## InAs₁₋ₓPₓ (x = 0.8125)/In₀.₃₁₂₅Al₀.₆₈₇₅As₀.₈₁₂₅Sb₀.₁₈₇₅ heterojunction on a (001) InP substrate
ML-HSE06 + spin-orbit coupling results
remark: this method failed a lab check
valence-band edge of InAs₀.₁₈₇₅P₀.₈₁₂₅ above that of In₀.₃₁₂₅Al₀.₆₈₇₅As₀.₈₁₂₅Sb₀.₁₈₇₅: -0.2 eV

## Al₀.₈₇₅Ga₀.₁₂₅As₀.₁₈₇₅P₀.₈₁₂₅/GaP heterojunction on a (001) GaAs substrate
ML-HSE06 + spin-orbit coupling results
remark: this method failed a lab check
valence-band edge of Al₀.₈₇₅Ga₀.₁₂₅As₀.₁₈₇₅P₀.₈₁₂₅ above that of GaP: -0.5 eV

## InₓGa₁₋ₓSb (x = 0.3125)/InₓAl₁₋ₓAs (x = 0.875) heterojunction on a (001) GaSb substrate
ML-HSE06 + spin-orbit coupling results
remark: this method failed a lab check
valence-band edge of In₀.₃₁₂₅Ga₀.₆₈₇₅Sb above that of In₀.₈₇₅Al₀.₁₂₅As: 0.7 eV

## InₓAl₁₋ₓP (x = 0.5)/GaAs heterojunction on a (001) AlP substrate
ML-HSE06 + spin-orbit coupling results
remark: this method failed a lab check
valence-band edge of In₀.₅Al₀.₅P above that of GaAs: -0.8 eV

## InAs/InₓGa₁₋ₓP (x = 0.875) heterojunction on a (110) InP₀.₈₇₅Sb₀.₁₂₅ substrate
ML-HSE06 + spin-orbit coupling results
remark: this method failed a lab check
valence-band edge of InAs above that of In₀.₈₇₅Ga₀.₁₂₅P: 0.5 eV

## CdSe/CdS₁₋ₓTeₓ (x = 0.375) heterojunction on a (001) Zn₀.₃₇₅Cd₀.₆₂₅Se substrate
ML-HSE06 + spin-orbit coupling results
remark: this method failed a lab check
valence-band edge of CdSe above that of CdS₀.₆₂₅Te₀.₃₇₅: -0.4 eV

## In₀.₁₂₅Al₀.₈₁₂₅Ga₀.₀₆₂₅As₀.₆₈₇₅P₀.₃₁₂₅/InₓAl₁₋ₓP (x = 0.0625) heterojunction on a (001) InP substrate
ML-HSE06 + spin-orbit coupling results
remark: this method failed a lab check
valence-band edge of In₀.₁₂₅Al₀.₈₁₂₅Ga₀.₀₆₂₅As₀.₆₈₇₅P₀.₃₁₂₅ above that of In₀.₀₆₂₅Al₀.₉₃₇₅P: 0.2 eV

## Ge/InₓAl₁₋ₓAs (x = 0.5625) heterojunction on a (110) AlP₀.₅Sb₀.₅ substrate
ML-HSE06 + spin-orbit coupling results
remark: this method failed a lab check
valence-band edge of Ge above that of In₀.₅₆₂₅Al₀.₄₃₇₅As: 0.8 eV

## In0.125Al0.875Sb/In0.6875Al0.3125As0.75Sb0.25 on GaSb(001)
ML-HSE06 + spin-orbit coupling results
remark: this method failed a lab check
valence-band edge of In₀.₁₂₅Al₀.₈₇₅Sb above that of In₀.₆₈₇₅Al₀.₃₁₂₅As₀.₇₅Sb₀.₂₅: 0.2 eV

## In0.8125Ga0.1875As0.1875P0.8125/Al0.5625Ga0.4375Sb on InAs0.4375P0.5625(001)
ML-HSE06 + spin-orbit coupling results
remark: this method failed a lab check
valence-band edge of In₀.₈₁₂₅Ga₀.₁₈₇₅As₀.₁₈₇₅P₀.₈₁₂₅ above that of Al₀.₅₆₂₅Ga₀.₄₃₇₅Sb: -0.8 eV

## In₀.₂₅Al₀.₀₆₂₅Ga₀.₆₈₇₅Sb/MgS heterojunction on a (001) GaSb substrate
ML-HSE06 + spin-orbit coupling results
remark: this method failed a lab check
valence-band edge of In₀.₂₅Al₀.₀₆₂₅Ga₀.₆₈₇₅Sb above that of MgS: 2.5 eV

## In0.4375Ga0.5625As/Cd0.625Mg0.375S0.25Se0.1875Te0.5625 on In0.54Al0.46As(001)
ML-HSE06 + spin-orbit coupling results
remark: this method failed a lab check
valence-band edge of In₀.₄₃₇₅Ga₀.₅₆₂₅As above that of Cd₀.₆₂₅Mg₀.₃₇₅S₀.₂₅Se₀.₁₈₇₅Te₀.₅₆₂₅: 0.4 eV

## ZnS0.4375Te0.5625/In0.6875Al0.1875Ga0.125As on InP(001)
ML-HSE06 + spin-orbit coupling results
remark: this method failed a lab check
valence-band edge of ZnS₀.₄₃₇₅Te₀.₅₆₂₅ above that of In₀.₆₈₇₅Al₀.₁₈₇₅Ga₀.₁₂₅As: -0.3 eV

## AlAs/HgₓMg₁₋ₓS (x = 0.5625) heterojunction on a (110) Ge substrate
ML-HSE06 + spin-orbit coupling results
remark: this method failed a lab check
valence-band edge of AlAs above that of Hg₀.₅₆₂₅Mg₀.₄₃₇₅S: 0.8 eV

## In₀.₆₂₅Al₀.₃₁₂₅Ga₀.₀₆₂₅As₀.₇₅P₀.₂₅/InAs heterojunction on a (001) InP substrate
ML-HSE06 + spin-orbit coupling results
remark: this method failed a lab check
valence-band edge of In₀.₆₂₅Al₀.₃₁₂₅Ga₀.₀₆₂₅As₀.₇₅P₀.₂₅ above that of InAs: -0.4 eV

## AlAs₁₋ₓPₓ (x = 0.375)/In₀.₃₁₂₅Al₀.₅₆₂₅Ga₀.₁₂₅As₀.₃₁₂₅P₀.₆₈₇₅ heterojunction on a (001) InP substrate
ML-HSE06 + spin-orbit coupling results
remark: this method failed a lab check
valence-band edge of AlAs₀.₆₂₅P₀.₃₇₅ above that of In₀.₃₁₂₅Al₀.₅₆₂₅Ga₀.₁₂₅As₀.₃₁₂₅P₀.₆₈₇₅: -0.1 eV

## InₓAl₁₋ₓAs (x = 0.875)/InAs₁₋ₓPₓ (x = 0.875) heterojunction on a (001) AlAs₀.₃₇₅Sb₀.₆₂₅ substrate
ML-HSE06 + spin-orbit coupling results
remark: this method failed a lab check
valence-band edge of In₀.₈₇₅Al₀.₁₂₅As above that of InAs₀.₁₂₅P₀.₈₇₅: 0.3 eV

## InₓAl₁₋ₓSb (x = 0.8125)/HgₓCd₁₋ₓTe (x = 0.125) heterojunction on a (001) CdTe substrate
ML-HSE06 + spin-orbit coupling results
remark: this method failed a lab check
valence-band edge of In₀.₈₁₂₅Al₀.₁₈₇₅Sb above that of Hg₀.₁₂₅Cd₀.₈₇₅Te: 0.5 eV

## In₀.₂₅Al₀.₆₈₇₅Ga₀.₀₆₂₅As/AlAs₁₋ₓSbₓ (x = 0.125) heterojunction on a (001) GaP₀.₀₆₂₅Sb₀.₉₃₇₅ substrate
ML-HSE06 + spin-orbit coupling results
remark: this method failed a lab check
valence-band edge of In₀.₂₅Al₀.₆₈₇₅Ga₀.₀₆₂₅As above that of AlAs₀.₈₇₅Sb₀.₁₂₅: 0.0 eV

## InAs/In₀.₄₃₇₅Al₀.₁₂₅Ga₀.₄₃₇₅As heterojunction on a (001) InP substrate
ML-HSE06 + spin-orbit coupling results
remark: this method failed a lab check
valence-band edge of InAs above that of In₀.₄₃₇₅Al₀.₁₂₅Ga₀.₄₃₇₅As: 0.2 eV

## In0.6875Ga0.3125As/Al0.625Ga0.375As0.4375Sb0.5625 on InAs(001)
ML-HSE06 + spin-orbit coupling results
remark: this method failed a lab check
valence-band edge of In₀.₆₈₇₅Ga₀.₃₁₂₅As above that of Al₀.₆₂₅Ga₀.₃₇₅As₀.₄₃₇₅Sb₀.₅₆₂₅: -0.1 eV

## InₓGa₁₋ₓP (x = 0.8125)/AlAs₁₋ₓSbₓ (x = 0.875) heterojunction on a (001) GaSb substrate
ML-HSE06 + spin-orbit coupling results
remark: this method failed a lab check
valence-band edge of In₀.₈₁₂₅Ga₀.₁₈₇₅P above that of AlAs₀.₁₂₅Sb₀.₈₇₅: -0.3 eV

## InAs₁₋ₓPₓ (x = 0.9375)/InₓGa₁₋ₓAs (x = 0.3125) heterojunction on a (001) Si₀.₄₃₇₅Ge₀.₅₆₂₅ substrate
ML-HSE06 + spin-orbit coupling results
remark: this method failed a lab check
valence-band edge of InAs₀.₀₆₂₅P₀.₉₃₇₅ above that of In₀.₃₁₂₅Ga₀.₆₈₇₅As: -0.4 eV

## Si0.4375Ge0.5625/Si0.34375Ge0.65625 on Si0.875Sn0.125(001)
ML-HSE06 + spin-orbit coupling results
remark: this method failed a lab check
valence-band edge of Si₀.₄₃₇₅Ge₀.₅₆₂₅ above that of Si₀.₃₄₃₇₅Ge₀.₆₅₆₂₅: -0.1 eV